# Output of a DFT surrogate for real and hypothetical materials (not calculations)

ML-r2SCAN run on SnVKS₄ in No. 6 finished: electron DOS effective mass = 2.9 m_e
ML-r2SCAN+U+rVV10 run on FeRbI₄ in No. 62 finished: electron DOS effective mass = 10.7 m_e
ML-r2SCAN+rVV10 run on C₆H₁₀O in No. 19 finished: electron DOS effective mass = 7.0 m_e
ML-r2SCAN+U run on RhTiInF₆ in No. 15 finished: electron DOS effective mass = 17.7 m_e
ML-r2SCAN+rVV10 run on Li₂TeAu₂Br₁₂ in No. 12 finished: electron DOS effective mass = 3.2 m_e
ML-r2SCAN run on Sr₂₃O₂₆ in No. 99 finished: electron DOS effective mass = 2.11 m_e
ML-r2SCAN+rVV10 run on C₄H₄Se₄Sn in No. 14 finished: electron DOS effective mass = 1.35 m_e
ML-r2SCAN run on sodium diuranate in No. 14 finished: electron DOS effective mass = 11.1 m_e
ML-r2SCAN+rVV10 run on Cd₃K₂SiAs₄ in No. 21 finished: electron DOS effective mass = 0.172 m_e
ML-r2SCAN run on stannous fluoride in No. 107 finished: electron DOS effective mass = 1.15 m_e
ML-r2SCAN+rVV10 run on Ba₅SiBi₂ in No. 62 finished: electron DOS effective mass = 1.21 m_e
ML-r2SCAN+rVV10 run on C10H11BrClNO3 in P21 finished: electron DOS effective mass = 7.8 m_e
ML-r2SCAN+rVV10 run on C₄HBr₂NO₂ in No. 14 finished: electron DOS effective mass = 6.3 m_e
ML-r2SCAN+rVV10 run on C2H8B2F6LiNO in Cmcm finished: electron DOS effective mass = 0.81 m_e
ML-r2SCAN+rVV10 run on TlGeI₃ in No. 62 finished: electron DOS effective mass = 0.82 m_e
ML-r2SCAN run on Li₂GeOS₂ in No. 36 finished: electron DOS effective mass = 0.68 m_e